Machine-learning estimates for possibly hypothetical materials (not first-principles results).

* BN (P63/mmc), Be on B's site: ML-PBE0 (remark: further charges may be stable) (0/1-) charge transition level above the VBM 1.19 eV
* orthorhombic Ca5Hf2As6 (Pbam), As on the Hf site (As_{Hf}): ML-HSE06 hybrid DFT (remark: further charges may be stable) (0/1-) charge transition level above the VBM 0.45 eV
* monoclinic barium disulfide (BaS2) (C2/c), interstitial H (H_{i}): ML-r2SCAN+rVV10 with HSE06 band edges (remark: further charges may be stable) (0/1-) charge transition level above the VBM 1.51 eV
* triclinic Be3Al2Zn3Se6S3 (P-1), Zn on the Be site (Zn_{Be}): ML-r2SCAN with HSE06 band edges (remark: further charges may be stable) (0/1-) charge transition level above the VBM 3.48 eV
* triclinic Mn2WO4 (P-1), substitutional Cl on the O site (Cl_{O}): ML-HSE06 hybrid DFT (remark: further charges may be stable) (0/1-) charge transition level above the VBM 1.48 eV
* tetragonal Li2WSe4 (I-4), Li on the Se site (Li_{Se}): ML-r2SCAN+rVV10 with HSE06 band edges (remark: further charges may be stable) (0/1-) charge transition level above the VBM 2.04 eV
* orthorhombic SrAg2SiS4 (I222), substitutional B on the Si site (B_{Si}): ML-HSE06 hybrid DFT (remark: further charges may be stable) (0/1-) charge transition level above the VBM 0.00 eV
* NaHo2ScSn2O9 (P21/m), Na vacancy: ML-r2SCAN with HSE06 band edges (remark: further charges may be stable; 4f levels left out) (0/1-) charge transition level above the VBM 0.99 eV
* triclinic silver ditungstate (Ag2W2O7) (P-1), substitutional Cr on the W site (Cr_{W}): ML-r2SCAN with HSE06 band edges (remark: further charges may be stable) (0/1-) charge transition level above the VBM 1.28 eV
* hexagonal La3ZnAlS7 (P6_3), substitutional P on the S site (P_{S}): ML-HSE06 hybrid DFT (remark: further charges may be stable) (0/1-) charge transition level above the VBM 0.97 eV
* half-Heusler YNiSb, substitutional B on the Sb site (B_{Sb}): ML-r2SCAN with HSE06 band edges (remark: further charges may be stable) (0/1-) charge transition level above the VBM 0.04 eV
* triclinic PrMoO4Br (P-1), substitutional S on the Br site (S_{Br}): ML-r2SCAN with HSE06 band edges (remark: further charges may be stable; 4f levels left out) (0/1-) charge transition level above the VBM 1.85 eV
* hexagonal Cr(BrO3)3 (P6_3), substitutional Cl on the O site (Cl_{O}): ML-HSE06 hybrid DFT (remark: further charges may be stable) (0/1-) charge transition level above the VBM 2.51 eV
* LiAsF6 (R-3), Al on As's site: ML-r2SCAN with HSE06 band edges (remark: further charges may be stable) (0/1-) charge transition level above the VBM 3.79 eV
* tetragonal ordered In0.75Al0.25Sb (I-42m), substitutional Ni on the Al site (Ni_{Al}): ML-r2SCAN+rVV10 with HSE06 band edges (remark: further charges may be stable) (0/1-) charge transition level above the VBM 0.20 eV
* monoclinic In7Cr9S24 (Cm), In-site vacancy (V_{In}): ML-r2SCAN with HSE06 band edges (remark: further charges may be stable) (0/1-) charge transition level above the VBM 0.54 eV
* tetragonal lutetium orthovanadate (LuVO4) (I4_1/amd), vanadium on the Lu site: ML-HSE06 hybrid DFT (remark: further charges may be stable) (0/1-) charge transition level above the VBM 3.89 eV
* orthorhombic SrBeSi2As3P (Pmc2_1), As-site vacancy (V_{As}): ML-r2SCAN+rVV10 with HSE06 band edges (remark: further charges may be stable) (0/1-) charge transition level above the VBM 0.73 eV
* orthorhombic ZnInAlO4 (Cmcm), substitutional Ti on the Al site (Ti_{Al}): ML-r2SCAN with HSE06 band edges (remark: further charges may be stable) (0/1-) charge transition level above the VBM 3.92 eV
* tetragonal copper gallium disulfide (CuGaS2) (I-42d), substitutional P on the S site (P_{S}): ML-r2SCAN with HSE06 band edges (remark: further charges may be stable) (0/1-) charge transition level above the VBM 0.77 eV
* orthorhombic BeSiAs2 (Pmc2_1), substitutional B on the Si site (B_{Si}): ML-HSE06 hybrid DFT (remark: further charges may be stable) (0/1-) charge transition level above the VBM 0.04 eV
* monoclinic YSO (Y2SiO5) (P2_1/c), O-site vacancy (V_{O}): ML-r2SCAN with HSE06 band edges (remark: further charges may be stable) (0/1-) charge transition level above the VBM 5.92 eV
* monoclinic ordered ZnGeAs0.5Sb1.5 (C2), Sb-site vacancy (V_{Sb}): ML-HSE06 hybrid DFT (remark: further charges may be stable) (0/1-) charge transition level above the VBM 0.03 eV
* rhombohedral GaAlO3 (R32), substitutional Mg on the Ga site (Mg_{Ga}): ML-DD-RSH-CAM (remark: further charges may be stable) (0/1-) charge transition level above the VBM 2.05 eV
* orthorhombic Rb2Pt3Se4 (Fddd), Rb on the Pt site (Rb_{Pt}): ML-HSE06 hybrid DFT (remark: further charges may be stable) (0/1-) charge transition level above the VBM 0.58 eV
* palmierite (potassium lead sulfate), substitutional Cr on the Pb site (Cr_{Pb}): ML-DD-RSH-CAM (remark: further charges may be stable) (0/1-) charge transition level above the VBM 6.31 eV
* monoclinic barium pyrovanadate (Ba2V2O7) (C2/m), vanadium-site vacancy (v_{V}): ML-r2SCAN with HSE06 band edges (remark: further charges may be stable) (0/1-) charge transition level above the VBM 2.67 eV
* monoclinic silicon arsenide (SiAs) (C2/m), substitutional Ge on the As site (Ge_{As}): ML-DD-RSH-CAM (remark: further charges may be stable) (0/1-) charge transition level above the VBM 0.25 eV
* BaCuSi2P3 (P21/m), Ge on P's site: ML-r2SCAN with HSE06 band edges (remark: further charges may be stable) (0/1-) charge transition level above the VBM 0.44 eV
* triclinic CsInSb3As (P1), substitutional Si on the Sb site (Si_{Sb}): ML-HSE06 hybrid DFT (remark: further charges may be stable) (0/1-) charge transition level above the VBM 0.26 eV
* rhombohedral Y3Ag3SnS8 (R-3m), substitutional Mg on the Y site (Mg_{Y}): ML-HSE06 hybrid DFT (remark: further charges may be stable) (0/1-) charge transition level above the VBM 0.06 eV
* orthorhombic Sr3FeF9 (Pnma), F-site vacancy (V_{F}): ML-HSE06 hybrid DFT (remark: further charges may be stable) (0/1-) charge transition level above the VBM 5.55 eV